Surrogate-model predictions for known or invented materials (not first-principles results).

According to ML-HSE06, CsSc3Sb2Te2 (No. 166) has an estimated band-gap energy of 0.03 eV.

According to ML-r2SCAN, AuCaCu2As2 (No. 164) has a plasma frequency of 4.05 eV.

According to ML-r2SCAN+rVV10 with HSE06 band edges, Nb2O5(111) on top of SiGe(110) has a valence band discontinuity ΔE_v (positive if higher in Nb2O5) of -3.51 eV.

At the ML-r2SCAN level, YMnIrCo2 (No. 119) shows a shear modulus of elasticity of 45.0 GPa.

According to ML-r2SCAN with HSE06 band edges, the BaSi/InGaP2(110) interface (remark: this method failed a lab check) has a φ_Bn of 0.75 eV.

At the ML-r2SCAN+rVV10 level, amorphous Ge31Sb6Se63 (remark: a learned potential made the glass) shows an elastic modulus of 18.0 GPa.

According to ML-r2SCAN+rVV10 with HSE06 band edges, a LiGa(100)/Sr2In2O5(100) Schottky contact (remark: this method failed a lab check) has a φ_Bn of 0.41 eV.

According to ML-r2SCAN+U, with HSE06's ε∞, NiCr2O4 (No. 135) has an ε_s of 9.4.

According to ML-r2SCAN, the (001) surface of VAs2 (C2/m) has a work function φ of 5.17 eV.

At the ML-r2SCAN+rVV10 level, NiTiF6 (R-3) shows an effective mass of electrons of 26.3 m_0.

At the ML-HSE06+SOC level, the GaAs0.5Sb0.5/In0.375Ga0.625As0.1875P0.8125 interface on InP(001) (remark: this method failed a lab check) shows a valence band discontinuity ΔE_v (positive if higher in GaAs0.5Sb0.5) of 0.50 eV.

At the ML-PBEsol level, FeNi(100) surface (No. 227) shows a γ_surf of 2.68 J m-2.